Surrogate-model predictions for real and hypothetical materials.

1. Sr2CdUO6 in Fm-3m: ML-r2SCAN shifted to the HSE06 gap predicted E_onset − E_g 0.685 eV
2. SnIr2S5 in P2/m: ML-r2SCAN+rVV10 shifted to the HSE06 gap predicted E_onset − E_g 0.278 eV
3. BiNaO8Se2 in C2/m: ML-r2SCAN shifted to the HSE06 gap predicted E_onset − E_g 0.417 eV
4. LaNi3O15Sr3V3 in P63/m: ML-r2SCAN+U shifted to the HSE06 gap predicted E_onset − E_g 0.082 eV
5. LaNb6O12Sc in P-31m: ML-r2SCAN shifted to the HSE06 gap predicted E_onset − E_g 0.144 eV
6. Cd2F5Rb in Cmcm: ML-r2SCAN+rVV10 shifted to the HSE06 gap predicted E_onset − E_g 0.951 eV
7. Cs2GeAs2 in Ibam: ML-r2SCAN+rVV10 shifted to the HSE06 gap predicted E_onset − E_g 0.370 eV
8. Ge2P2Sr in P42mc: ML-r2SCAN shifted to the HSE06 gap predicted E_onset − E_g 0.977 eV
9. B4SnTe7 in Pmn21: ML-r2SCAN+rVV10 shifted to the HSE06 gap predicted E_onset − E_g 0.453 eV
10. AgCu8O24Sr15 in C2: ML-r2SCAN+U shifted to the HSE06 gap predicted E_onset − E_g 0.213 eV
11. Ca2O6SbTi in P21/m: ML-r2SCAN+U shifted to the HSE06 gap predicted E_onset − E_g 0.384 eV
12. AlBr12Ga2Tl3 in C2: ML-r2SCAN shifted to the HSE06 gap + SOC predicted E_onset − E_g 0.071 eV